Provenance: each value below was estimated by a machine-learned model emulating the named method, and none was calculated or measured. Some random noise has been added.

When the Ta(110)-on-N-terminated Ta₂N(112̄1) (ε-Fe2N structure) interface carrying a sheet density of 3.9e14 hydrogen atoms per cm² (remark: this method has passed no lab check, and failed one on pairs that react) is treated with estimated r2SCAN+rVV10, the work of separation (relaxed separated slabs minus the joined interface, per unit area, with the impurity on its preferred side) is about 3.8 J/m2.
The estimated DFT (r2SCAN) value of the segregation energy (best interface site versus semiconductor bulk, negative values favour pile-up) for a single aluminum interstitial at an interface site in the Sc/Ge(111) stack (remark: an idealized interface) is about -3.73 eV.
Going by estimated hybrid DFT (HSE06), the association energy for neutral defects (positive = bound) for the titanium-chlorine pair (Ti$_{Ge}$–Cl$_{i}$) in diamond-cubic germanium should be 1.34 eV.
For the Si-Al pair (Si_O–Al_Sn) in α-SnO, the complex binding energy for neutral pair from neutral constituents (positive if bound) at the estimated hybrid DFT (HSE06) level of theory is -0.5 eV.
According to estimated hybrid DFT (HSE06), the pairing energy (positive means attraction) for neutral defects for manganese replacing tungsten paired with silicon replacing sulfur (MnW–SiS) in tungstenite (tungsten disulfide) (P6$_3$/mmc) equals 1.2 eV.
For reference, the estimated DFT (r2SCAN) separation energy per unit area (after relaxation, impurity kept on the side that minimizes the energy) for an overlayer of Ag(001) on V₂C(110) (ζ-Fe2N structure) with a sheet density of 1.4e15 silicon atoms per cm² at the buried interface (remark: not checked against measurements) is 1.54 J/m2.
The short answer is that the estimated r2SCAN+rVV10 work of separation for the Ni(111)/Hf-terminated SrHfO₃(101) (orthorhombic perovskite structure) junction incorporating sulfur at a coverage of 1/3 ML (remark: this method failed a lab check: a work of adhesion's change between two substrates) is 0.69 J/m2.
